Estimates, from a fitted model

Columns: ML-estimated thermal conductivity [W m⁻¹ K⁻¹]; ML-estimated incompressibility [GPa]; ML-estimated shear modulus [GPa]
erbium oxide fluoride 5.3, 145, 74
O9 Sm2 Te1 Ti2 1.34, 120, 53
Bi2 Cs3 F6 I6 Tl1 0.331, 17.8, 7.8
Cd2C 16.7, 94, 44
Ba5 S9 Te2 0.94, 34.7, 16
Fe1 O6 Ru1 Sb1 12.0, 212, 90
Pr3In5O12 5.1, 155, 62
Ca0.94La0.06Mg2Sb2 3.87, 40.3, 28
Al4 Er2 Ru1 16.3, 105, 64
Zr1.12Ir0.9604Ni0.0196Sb0.9 7.6, 158, 70
Sb3 Se4 0.93, 29.8, 15
Mg2Si0.85Ge0.15 4.33, 55, 48
HgS3 1.16, 20.7, 12
O1 S3 Sm1 V1 (I41/amd, #141) 2.09, 65, 24
O6 Pd1 Sr4 2.15, 112, 56
Br1 Sn1 Zr1 4.01, 56, 33
Rb0.4K4.6GeAs3 0.83, 18.9, 9
K3 Se4 V1 0.87, 17.7, 6.7
Co1 Gd1 Sb1 3.66, 87, 49
C2/m Sm2Yb2Al2Si6O21 4.04, 150, 69
Al2 Se6 Sn1 Sr1 0.64, 33.1, 17
Ag12 S13 Sb4 0.322, 27.3, 6.6
Br3 K1 Zn1 0.58, 14.3, 7.0
LiGa2AgS4 1.86, 59, 22